Machine-learning estimates, not calculations

compound & theory & remark & work of separation [J/m²] \\
\hline
film of cubic LaSn3(110) on rhombohedral KHoS2(10-14) & estimated r2SCAN+rVV10 & this method failed a lab check: work of separation & 0.82 \\